Learned estimates of DFT results for known or invented materials.

Calculations on a film of Ni(111) on TiC(001) (rock salt structure) with ML-r2SCAN+rVV10 (remark: this method failed a lab check) yield an interfacial cleavage energy of 3.44 J/m².

With ML-r2SCAN+rVV10, we obtain for In(101) on GeO2(101) (rutile structure) (remark: this method failed a lab check) an interfacial cleavage energy of 1.05 J/m².

Calculations on a film of Bi(0001) on NiGe(210) (MnP structure) with ML-r2SCAN+rVV10 (remark: this method failed a lab check) yield an interfacial cleavage energy of 0.93 J/m².

Calculations on CuZn(110) on CaTiO3(001) (orthorhombic perovskite structure) with ML-r2SCAN+rVV10 (remark: this method failed a lab check) yield an interfacial cleavage energy of 0.86 J/m².

Calculations on Rh(001) on IrSi(011) (MnP structure) with ML-r2SCAN+rVV10 (remark: this method failed a lab check) yield an interfacial cleavage energy of 4.45 J/m².

Calculations on a film of Fe(110) on GaPO4(01−12) (berlinite structure) with ML-r2SCAN+rVV10 (remark: this method failed a lab check) yield an interfacial cleavage energy of 1.66 J/m².

With ML-r2SCAN+rVV10, we obtain for Au(001) on ThO2(110) (fluorite structure) (remark: this method failed a lab check) an interfacial cleavage energy of 0.91 J/m².

Calculations on a film of Co(0001) on MoO2(−101) (tugarinovite structure) with ML-r2SCAN+rVV10 (remark: this method failed a lab check) yield an interfacial cleavage energy of 1.87 J/m².

Calculations on Pb(001) on YF3(010) (β-YF3 structure) with ML-r2SCAN+rVV10 (remark: this method failed a lab check) yield an interfacial cleavage energy of 0.25 J/m².

With ML-r2SCAN+rVV10, we obtain for a film of Ni(001) on Ta2O5(111) (B-type pentoxide structure) (remark: this method failed a lab check) an interfacial cleavage energy of 1.49 J/m².

Calculations on a film of Na(110) on Ga2O3(11−20) (corundum structure) with ML-r2SCAN+rVV10 (remark: this method failed a lab check) yield an interfacial cleavage energy of 1.33 J/m².

Calculations on a film of V(110) on BaWO4(001) (scheelite structure) with ML-r2SCAN+rVV10 (remark: this method failed a lab check) yield an interfacial cleavage energy of 1.84 J/m².